Machine-learning estimates, not calculations

HfO2 [Pca21], La_Hf-Si_O; ML-predicted HSE06; binding energy of the complex for La_Hf′ + Si_O× ⇌ (La_Hf–Si_O)′ (isolated defects minus complex) 0.57 eV
4H-CSi [P63mc], Y_Si-K_i; estimated HSE06; binding energy of the complex for E_F at midgap (isolated defects minus complex) 0.76 eV
molybdenite (MoS2) [P63/mmc], C_Mo-N_S; ML-predicted HSE06; binding energy of the complex for E_F at the CBM (isolated defects minus complex) -0.71 eV
OZn, In_Zn-Y_Zn; ML-predicted HSE06; binding energy of the complex for In_Zn• + Y_Zn• ⇌ (In_Zn–Y_Zn)•• (isolated defects minus complex) -0.46 eV